Estimated by a model fitted to DFT

We ran estimated r2SCAN+rVV10 on TiSe(10-10) [P63/mmc]/TmAu(100) [Pm-3m] and found that its work of separation is 2.13 J m-2. When NiAl(110) [Pm-3m]/ScSi(001) [Cmcm] is calculated with estimated r2SCAN+rVV10, the work of separation is 2.46 J m-2. We ran estimated r2SCAN+rVV10 on P4/mmm PdHg(110) on P63/mmc La(0001) and found that its work of separation is 2.39 J m-2. We ran estimated r2SCAN+rVV10 on I41/a BaMoO4(101) on P-3m1 MgI2(0001) and found that its work of separation is 0.24 J m-2. When MoB2(01-12) [R-3m]/WC(10-10) [P-6m2] is calculated with estimated r2SCAN+rVV10, the work of separation is 3.97 J m-2. When the monoclinic tungsten trioxide-structured WO3(−101)/CuZn(110) interface is calculated with estimated r2SCAN+rVV10 (remark: this method failed a lab check: a work of adhesion's change between two substrates), the work of separation is 0.83 J m-2. When SrO(100) [Fm-3m]/Ba2HfS4(001) [I4/mmm] is calculated with estimated r2SCAN+rVV10, the work of separation is 0.68 J m-2. When the TiSi2(111) (C54 type)/Co(0001) interface is calculated with estimated r2SCAN+rVV10 (remark: this method has passed no lab check, and failed one on pairs that react), the work of separation is 3.47 J m-2. We ran estimated r2SCAN+rVV10 on LiF(100) [Fm-3m]/Nd2O2Se(01-11) [P-3m1] and found that its work of separation is 0.61 J m-2. When Ta(100) [Im-3m]/TlSbTe2(10-14) [R-3m] is calculated with estimated r2SCAN+rVV10 (remark: this method failed a lab check: work of separation), the work of separation is 2.98 J m-2. We ran estimated r2SCAN+rVV10 on HfSe3(101) [P21/m]/Rb2Se3(010) [Cmc21] and found that its work of separation is 0.33 J m-2. We ran estimated r2SCAN+rVV10 on Ga(100) [Cmce]/FePt(101) [P4/mmm] and found that its work of separation is 3.05 J m-2. We ran estimated r2SCAN+rVV10 on Bi2Te3(0001) [R-3m]/ZnGeO3(0001) [R-3] and found that its work of separation is 0.39 J m-2. When P4/mmm MnPt(110) on Fm-3m Na2O(110) is calculated with estimated r2SCAN+rVV10 (remark: this method failed a lab check: work of separation), the work of separation is 1.88 J m-2. When P-3m1 CaMg2N2(0001) on Ima2 Ba2In2O5(100) is calculated with estimated r2SCAN+rVV10, the work of separation is 1.53 J m-2. When SrGa4(103) [I4/mmm]/YZn(111) [Pm-3m] is calculated with estimated r2SCAN+rVV10, the work of separation is 2.01 J m-2.